Approximate values from a learned model (not simulated directly).

ML-r²SCAN+U predicts that LaCoVO4 (space group Imma, orthorhombic) has a G of 43.2 GPa.
ML-DFT (r2SCAN) gives YInGa (space group Fd-3m, cubic) a G of 33.6 GPa.
ML-r²SCAN+rVV10 predicts that Mg6ZrO8 (space group Fm-3m, cubic) has a G of 97 GPa.
ML-DFT (r2SCAN) predicts that Zn3Al2Si3 (space group P-1, triclinic) has a G of 32.0 GPa.